At the ML-r2SCAN+rVV10 level, amorphous Si3Se82Te15 (remark: a learned potential made the glass) shows a Young's modulus (Y) of 13.0 GPa.